ML-r²SCAN+rVV10 shifted to the HSE06 gap gives P42H22Ta8Al2 (P213) a refractive index at a wavelength of 589 nm of 3.09. ML-r²SCAN shifted to the HSE06 gap gives monoclinic CaAlF5 (calcium pentafluoroaluminate) (C2/c) a refractive index at a wavelength of 589 nm of 1.38.